Calculated results with some random noise added

approximate HSE06 run on hafnon (HfSiO4), V_O-V_O complex finished: -2/-3 ionization level above the VBM = 7.12 eV
approximate HSE06 run on Ga2O3, Cu atom at an interstitial site, q = +2, β-phase, unpaired electrons: 1 finished: migration enthalpy (along [0 1 0]) = 0.18 eV
approximate HSE06 run on monoclinic HfO2 [P21/c], Ca_Hf substitution paired with niobium substituting for hafnium finished: ε(-1/-2) above the valence band maximum = 4.47 eV
approximate HSE06 run on alpha-quartz SiO2 [P3221], nearest-neighbor pair of an O vacancy and substitutional C on the Si sublattice finished: thermodynamic -1/-2 level above the valence band = 7.55 eV
approximate HSE06 run on monoclinic ZrO2 [P21/c], Sr_Zr-V_O complex finished: 0/-1 thermodynamic level (from VBM) = 4.56 eV
approximate HSE06 run on HfZrO4 [Pc], La on Zr's site next to Ti on Hf's site, an ordered alloy finished: binding energy, neutral complex from neutral partners = 0.59 eV
approximate HSE06 run on β-Si3N4, first-neighbour pair formed by one Hf atom in place of a host Si atom and substitutional Hf on the Si site finished: pair binding energy (Hf_Si(-1) + Hf_Si(0) → Hf_Si–Hf_Si(-1)) = 0.83 eV
approximate HSE06 run on diamond cubic Si, Ge on Si's site next to Zn on Si's site finished: binding energy with pair and constituents neutral = -0.54 eV
approximate HSE06 run on 2H-AlN, Y on the Al sublattice directly beside Si on the Al sublattice finished: association energy for Si_Al(+1) + Y_Al(0) → Si_Al–Y_Al(+1) = -0.09 eV
approximate HSE06 run on α-Al2O3, nearest-neighbor pair of substitutional nitrogen on the oxygen sublattice and a N_O substitution (remark: the host may rearrange around N_O–N_O(+3)) finished: +3/+2 charge-state transition energy above the VBM = 1.01 eV
approximate HSE06 run on zinc-blende GaAs, As on Ga's site next to Mg on Ga's site finished: fixed-charge binding energy for As_Ga(+2) + Mg_Ga(-1) → As_Ga–Mg_Ga(+1) = 0.41 eV
approximate HSE06 run on SiGe, ordered as zinc blende (the real alloy is random), P on Ge's site next to a vacancy of Si finished: charge-neutral pair binding energy = 1.66 eV